- triclinic C7H9LiO9S in P-1: ML-r²SCAN+rVV10 estimated smallest direct gap 3.0 eV
- Sr2Cr3O8 in P-1, at 300 K: ML-r²SCAN+U lattice thermal diffusivity (D_lat) 3.0 mm²/s
- tetragonal nickel copper sulfide Ni5CuS in P4/mmm: ML-r2SCAN meta-GGA mean atomic volume 11 Å³/atom
- orthorhombic terbium rhodium arsenide TbRhAs in Cmme: ML-r2SCAN meta-GGA interband contribution to ε2 at 0.5 eV 31
- orthorhombic cesium sodium cobalt fluoride Cs2NaCoF6 in Immm: ML-HSE06 hybrid DFT Δn 0.01
- triclinic Ca9Gd2Y4Rh6 intermetallic in P-1: ML-r2SCAN meta-GGA interband contribution to ε2 at 0.5 eV 63
- PtTi5O12 in F222: ML-r²SCAN+U and HSE06 optical reflectivity at photon energies below Eg 0.17
- orthorhombic CsCuO(110) contacted by cubic Ag(111): ML-r²SCAN+rVV10 with HSE06 band edges (remark: this method failed a lab check) ΦBp 0.6 eV